ML-r2SCAN predicts that La8Mg4Au3C3 (space group C2/c) has an orientation-averaged linear expansion coefficient α(300 K) of 12 10⁻⁶/K.
ML-r2SCAN gives MgZn3SnSb2P2 (space group P3) an orientation-averaged linear expansion coefficient α(300 K) of 11 10⁻⁶/K.
ML-r2SCAN, quasi-harmonic to first order predicts that trigonal Ca₃YGe₂ (space group P3̄, trigonal) has a direction-averaged linear expansion coefficient αL(300 K) computed with the r2SCAN functional of 15 10⁻⁶/K.
ML-r2SCAN+rVV10 predicts that trigonal zirconium difluoride (space group P3̄m1, trigonal) has an orientation-averaged linear expansion coefficient α(300 K) of 13 10⁻⁶/K.
ML-r2SCAN predicts that orthorhombic Mn₇Zn₁₂Cu₂₂Ag₃ (space group Pbcm, orthorhombic) has an orientation-averaged linear expansion coefficient α(300 K) of 18 10⁻⁶/K.
ML-r2SCAN, quasi-harmonic to first order gives rhombohedral Sc₂AsO (space group R3̄m, rhombohedral) a direction-averaged linear expansion coefficient αL(300 K) computed with the r2SCAN functional of 12 10⁻⁶/K.
ML-r2SCAN, quasi-harmonic to first order predicts that cubic Ru₂MnY (space group Fm3̄m, cubic) has a direction-averaged linear expansion coefficient αL(300 K) computed with the r2SCAN functional of 10 10⁻⁶/K.
ML-r2SCAN gives monoclinic Ba₈Pt₄Au (space group Cm, monoclinic) an orientation-averaged linear expansion coefficient α(300 K) of 15 10⁻⁶/K.
ML-r2SCAN, quasi-harmonic to first order predicts that tetragonal calcium sulfate (space group I4₁/a, tetragonal) has a direction-averaged linear expansion coefficient αL(300 K) computed with the r2SCAN functional of 14 10⁻⁶/K.
ML-r2SCAN predicts that tetragonal Sc₂Au₂Sn (space group P4/mbm, tetragonal) has an orientation-averaged linear expansion coefficient α(300 K) of 14 10⁻⁶/K.
ML-r2SCAN, quasi-harmonic to first order predicts that hexagonal TaCo₃ (space group P6₃/mmc, hexagonal) has a direction-averaged linear expansion coefficient αL(300 K) computed with the r2SCAN functional of 10 10⁻⁶/K.
ML-r2SCAN, quasi-harmonic to first order predicts that orthorhombic NbNiRu (space group Pnma, orthorhombic) has a direction-averaged linear expansion coefficient αL(300 K) computed with the r2SCAN functional of 8 10⁻⁶/K.
ML-r2SCAN, quasi-harmonic to first order predicts that monoclinic ScNb₇N₁₂ (space group Pm, monoclinic) has a direction-averaged linear expansion coefficient αL(300 K) computed with the r2SCAN functional of 7 10⁻⁶/K.
ML-r2SCAN, quasi-harmonic to first order gives orthorhombic Ta₃MoN₂ (space group Immm, orthorhombic) a direction-averaged linear expansion coefficient αL(300 K) computed with the r2SCAN functional of 5 10⁻⁶/K.
ML-r2SCAN gives orthorhombic ZrCuSi (space group Pnma, orthorhombic) an orientation-averaged linear expansion coefficient α(300 K) of 9 10⁻⁶/K.
ML-r2SCAN predicts that tetragonal SrNi₂Si₂ (space group I4/mmm, tetragonal) has an orientation-averaged linear expansion coefficient α(300 K) of 13 10⁻⁶/K.
ML-r2SCAN, quasi-harmonic to first order gives rhombohedral Li₄MgPd₂ (space group R3̄m, rhombohedral) a direction-averaged linear expansion coefficient αL(300 K) computed with the r2SCAN functional of 24 10⁻⁶/K.
ML-r2SCAN+rVV10, quasi-harmonic to first order predicts that tetragonal AgTl₃P₂S₂ (space group P4̄m2, tetragonal) has a direction-averaged linear expansion coefficient αL(300 K) computed with the r2SCAN functional of 5 10⁻⁶/K.
ML-r2SCAN+rVV10 gives rhombohedral GeAs₂Se₄ (space group R3̄m, rhombohedral) an orientation-averaged linear expansion coefficient α(300 K) of 20 10⁻⁶/K.
ML-r2SCAN, quasi-harmonic to first order predicts that Y6Ge4PTe (space group Cmcm) has a direction-averaged linear expansion coefficient αL(300 K) computed with the r2SCAN functional of 12 10⁻⁶/K.
ML-r2SCAN gives hexagonal platinum dioxide (space group P6₃mc, hexagonal) an orientation-averaged linear expansion coefficient α(300 K) of 7 10⁻⁶/K.
ML-r2SCAN, quasi-harmonic to first order gives orthorhombic BaEu₂Fe₃O₉ (space group Pmn2₁, orthorhombic) a direction-averaged linear expansion coefficient αL(300 K) computed with the r2SCAN functional of 11 10⁻⁶/K.
ML-r2SCAN predicts that cubic Rh₂Fe₃Ge (space group Fd3̄m, cubic) has an orientation-averaged linear expansion coefficient α(300 K) of 11 10⁻⁶/K.
ML-r2SCAN predicts that orthorhombic Ta₃Se₄ (space group Pmma, orthorhombic) has an orientation-averaged linear expansion coefficient α(300 K) of 9 10⁻⁶/K.